According to ML-HSE06+SOC, In0.3125Ga0.6875Sb/GaAs0.6875P0.3125 on GaSb(001) (remark: this method failed a lab check) has a conduction band discontinuity ΔE_c (positive if higher in GaAs0.6875P0.3125) of -0.5 eV.
At the ML-DFT (r2SCAN) level, Y3Mg2Sc12Al3Ru2 (space group P4/mmm) shows a formation energy of -0.3 eV per atom.
According to ML-r2SCAN+rVV10, orthorhombic BiNbO4 (010) with a cubic ZnSe (100) overlayer (remark: this method failed a lab check) has a W_sep of 0.8 J m-2.
According to ML-r2SCAN with hybrid band edges, amorphous Al0.8Ta0.2O1.7/1L MoS2 (remark: a learned potential made the glass; this method failed a lab check) has a conduction-edge offset (Al0.8Ta0.2O1.7 minus MoS2) of 2.0 eV.
At the ML-r2SCAN+rVV10 with HSE06 band edges level, Ir(111) on V2O5(001) (shcherbinaite structure) shows an n-type barrier height of 0.5 eV.
At the ML-DFT (r2SCAN) level, Cu3La2Zn2 (space group C2/m, No. 12) shows a ħω_p of 3.7 eV.
According to ML-r2SCAN with HSE06 band edges, a Ni_{Al} center in AlBeLa3S7 (space group P63, No. 173) (remark: further charges may be stable) has a (+1/0) charge transition level above the VBM of 0.3 eV.
According to ML-DFT (r2SCAN), amorphous Si oxynitride with 30% N (remark: a learned potential made the glass) has an energy of formation per atom of -2.2 eV per atom.
According to ML-r2SCAN+rVV10 with HSE06 band edges, R32 Ni3S2(10-11) on I-4 ZnGa2Se4(100) (remark: this method failed a lab check) has an n-type barrier height of 0.9 eV.
According to ML-r2SCAN+rVV10 with HSE06 band edges, hexagonal Tm (0001) deposited on BaGeO3 (010) [Pnma] (remark: this method failed a lab check; 4f levels left out) has an n-type barrier height of 0.0 eV.
At the ML-DFT (r2SCAN) level, B2S6Sr3 (space group C2/c, No. 15) (remark: without LO-TO splitting) shows a highest Γ-point phonon frequency of 865 cm^-1.
At the ML-DFT (r2SCAN) level, La2Se4Sr (space group I-42d, No. 122) (remark: without LO-TO splitting) shows a highest Γ-point phonon frequency of 175 cm^-1.
At the ML-r2SCAN+U and HSE06 level, F6FeY (space group C2/c, No. 15) shows a static relative permittivity of 8.
At the ML-r2SCAN with HSE06 band edges level, Nb3Ga2 on Cd2SeTe(110) (remark: this method failed a lab check) shows an n-type barrier height of -0.2 eV.
According to ML-DFT (r2SCAN), AsPt2Si (space group P21/m, No. 11) has a ħω_p of 4.5 eV.
According to ML-DFT (r2SCAN), amorphous HfO2 with a largely disordered Zr3Ti metal gate (remark: a learned potential made the glass) has a work of separation W_sep without relaxation of 4.1 J m-2.
According to ML-r2SCAN+rVV10, a neutral Vac_{Se} center in dipotassium diselenide (space group P63/mmc, No. 194) (Se-rich) has a formation energy of 0.9 eV.
At the ML-r2SCAN+rVV10 with HSE06 band edges level, the hexagonal SrAgP (10-12)/trigonal Nd2O2S (0001) heterointerface (remark: 4f levels left out) shows a valence band discontinuity ΔE_v (positive if higher in SrAgP) of 2.8 eV.
At the ML-DFT (r2SCAN) level, Ba2ScPd4Mg3 (space group P-1) shows a ħω_p of 3.0 eV.
According to ML-r2SCAN with HSE06 band edges, AlN (0001) covered by Y2C (remark: this method failed a lab check) has an n-type barrier height of 2.6 eV.
At the ML-r2SCAN+rVV10 level, Sb2SeTe3Y6 (space group C2/m, No. 12) shows a B_0 of 68 GPa.
At the ML-r2SCAN+rVV10 level, Bi (0001) in contact with α-MoB-type MoB (110) (remark: this method failed a lab check) shows a W_sep of 1.2 J m-2.
According to ML-HSE06+SOC, In0.4375Ga0.5625As0.5625P0.4375/Hg0.375Mg0.625S0.5625Se0.4375, pseudomorphic on Ge(110) (remark: this method failed a lab check) has a valence band discontinuity ΔE_v (positive if higher in In0.4375Ga0.5625As0.5625P0.4375) of 1.1 eV.
At the ML-DFT (r2SCAN) level, Hf6In5V (space group P3221, No. 154) shows a ħω_p of 2.0 eV.